# Properties predicted by machine learning for possibly hypothetical materials (not first-principles results)

potassium trivanadate (space group No. 11)
functional: ML-r2SCAN+rVV10
estimated band gap: 2.16 eV